Al4Au5 (space group I4/mmm), (301) surface by ML-RPBE -> DFT-RPBE adsorption energy E_ads of Cl -1.20 eV